crystal & space group & method & remark & highest phonon wavenumber at q = 0 (without LO–TO splitting) [cm⁻¹] \\
\hline
Cu2ZnSnO4 & C2/m, monoclinic & ML-r²SCAN+rVV10 & without LO-TO splitting & 695 \\
K2VS4 & P21/m, monoclinic & ML-r²SCAN+U+rVV10 & without LO-TO splitting & 562 \\